Estimated by a model fitted to DFT

Task: estimate the surrogate HSE06 result for the first-neighbour pair formed by one Na atom in place of a host Hf atom and the Zr-on-Hf substitution in polar orthorhombic HfO2 (Pca21).
Answer: energy gain upon Na_Hf(+1) + Zr_Hf(0) → Na_Hf–Zr_Hf(+1) 0 eV